Properties predicted by machine learning:

Q: What does ML-DFT-HSE06 give for monoclinic V₄Zn₂O₃ (C2/m)?
A: The estimated band gap is 0.00 eV.

Q: What does ML-DFT-r2SCAN give for monoclinic Bi₇Ta₃O₁₈ (C2/m)?
A: The mean lattice thermal conductivity with one isotope of each element at 300 K by the Boltzmann equation in r2SCAN is 1.44 W/(m K).